Calculated results with some random noise added

S at an O site paired with a V_Hf vacancy in monoclinic HfO2 was studied in approximate HSE06 (remark: S_O–v_Hf can rearrange into a lower defect), where its transition level below conduction band (-2/-4) equals 2.16 eV.
Within approximate HSE06, the 1NN complex of a single P atom replacing Si with Si substituting for Hf in HfSiO4 [I41/amd] is found to have a charge transition level (+1/0) below the conduction band minimum of 2.6 eV.
A nearest-neighbor pair of a Ga atom at an interstitial site and a N_O substitution in β-Ga2O3 was studied in approximate HSE06 (remark: N_O–Ga_i(+4) may not be converged), where its +4/+2 thermodynamic level below the CBM equals 3.39 eV.
Substitutional gallium on the zirconium sublattice beside gallium on the zirconium site in monoclinic ZrO2 was studied in approximate HSE06, where its charge transition level (0/-2) below the conduction band minimum equals 3.67 eV.
Ge on Al's site next to Zr on Al's site in alpha-Al2O3 was studied in approximate HSE06, where its ε(+2/0) measured down from the conduction band edge equals 3.87 eV.
Within approximate HSE06, the N_O-Y_Ge complex in alpha-quartz GeO2 [P3121] (remark: N_O–Y_Ge can rearrange into a lower defect; the host may rearrange around N_O–Y_Ge(+1); the host may rearrange around N_O–Y_Ge(+2)) is found to have a +2/+1 thermodynamic level below the CBM of 3.42 eV.
A W vacancy beside substitutional N on the S sublattice in tungstenite (WS2) [P63/mmc] was studied in approximate HSE06, where its CBM-referenced depth of ε(0/-1) equals 1.49 eV.
Within approximate HSE06 hybrid DFT, vanadium substituting for Si paired with P substituting for Si in 4H-CSi [P63mc] (remark: at or just beyond a band edge in HSE06) is found to have a transition level below conduction band (0/-1) of -0.01 eV.